Estimates for ideal, clean interfaces

Within ML-estimated r²SCAN+rVV10, Al3Sc(111) deposited on orthorhombic perovskite-structured LaInO3(010) (remark: this method failed a lab check: a work of adhesion's change between two substrates) is found to have a work of separation of 2.82 J/m². Within ML-estimated r²SCAN+rVV10, P42/mnm TiO2(100) on C2/m Ga4GeO8(001) is found to have a work of separation of 1.54 J/m². P63/mmc Zn(0001) on Fddd TiSi2(010) was studied in ML-estimated r²SCAN+rVV10, where its work of separation equals 1.97 J/m². Ni(111) deposited on MnP-structured NiSi(011) was studied in ML-estimated r²SCAN+rVV10 (remark: this method has passed no lab check, and failed one on pairs that react), where its work of separation equals 3.9 J/m². P21/m HfSe3(10-1) on R-3c LaAlO3(10-14) was studied in ML-estimated r²SCAN+rVV10, where its work of separation equals 0.63 J/m². P42/mnm RuO2(110) on Fm-3m DyH2(110) was studied in ML-estimated r²SCAN+rVV10, where its work of separation equals 3.4 J/m². Within ML-estimated r²SCAN+rVV10, tetragonal CsAgO(110)/orthorhombic Rb2ZnCl4(001) is found to have a work of separation of 0.29 J/m². Within ML-estimated r²SCAN+rVV10, C49 HfGe2(001)/orthorhombic La3TaO7(100) (remark: this method failed a lab check: work of separation) is found to have a work of separation of 1.41 J/m². hexagonal MgTe(10-10)/cubic Si(100) was studied in ML-estimated r²SCAN+rVV10, where its work of separation equals 0.94 J/m². Within ML-estimated r²SCAN+rVV10, Fm-3m Li2Te(111) on R-3m RbLuSe2(11-20) is found to have a work of separation of 0.46 J/m². Within ML-estimated r²SCAN+rVV10, trigonal PtSe2(0001)/zinc-blende BN(110) (remark: this method failed a lab check: work of separation) is found to have a work of separation of 0.32 J/m². Within ML-estimated r²SCAN+rVV10, rhombohedral perovskite LaCuO3(01-12)/hexagonal MgTe(11-20) (remark: this method failed a lab check: work of separation) is found to have a work of separation of 1.95 J/m². Within ML-estimated r²SCAN+rVV10, rhombohedral Ni3S2(10-11)/cubic BP(100) (remark: this method failed a lab check: work of separation) is found to have a work of separation of 2.11 J/m². hexagonal Ti2AlC(0001)/trigonal ZrTe2(0001) was studied in ML-estimated r²SCAN+rVV10, where its work of separation equals 2.13 J/m². trigonal Cs2PtC2(11-20)/trigonal MgO2H2(0001) was studied in ML-estimated r²SCAN+rVV10, where its work of separation equals 0.4 J/m². R-3c Ti2O3(11-20) on P63/mmc La(0001) was studied in ML-estimated r²SCAN+rVV10, where its work of separation equals 1.89 J/m². Within ML-estimated r²SCAN+rVV10, pyrite-type PdAs2(100)/cubic GaSb(110) (remark: this method failed a lab check: work of separation) is found to have a work of separation of 0.99 J/m². Fd-3m Bi2Ru2O7(100) on Fm-3m KBr(100) was studied in ML-estimated r²SCAN+rVV10 (remark: this method failed a lab check: work of separation), where its work of separation equals 0.44 J/m². rhombohedral IrF3(0001)/tetragonal SrAu2O4(110) was studied in ML-estimated r²SCAN+rVV10, where its work of separation equals 2.16 J/m². hexagonal NdGa2(10-11)/Td-TaIrTe4(001) was studied in ML-estimated r²SCAN+rVV10, where its work of separation equals 0.9 J/m². Within ML-estimated r²SCAN+rVV10, rhombohedral HgIn(01-12)/tetragonal Mo3B2(100) is found to have a work of separation of 2.56 J/m². cubic Ca(100)/tetragonal Ni3P(110) was studied in ML-estimated r²SCAN+rVV10, where its work of separation equals 2.3 J/m². Within ML-estimated r²SCAN+rVV10, body-centered cubic Ta(110)/cubic ZrMo2(100) is found to have a work of separation of 4.52 J/m². Within ML-estimated r²SCAN+rVV10, I-4 Ti3Ge(101) on Pbcn CaNb2O6(100) (remark: this method failed a lab check: work of separation) is found to have a work of separation of 1.36 J/m².